Output of a DFT surrogate

Calculations on Ba<sub>2</sub>ZnTeS<sub>5</sub> in Cmc2<sub>1</sub>, No. 36 with ML-r2SCAN+rVV10 yield an effective mass of holes in the c direction of 0.87 m_0.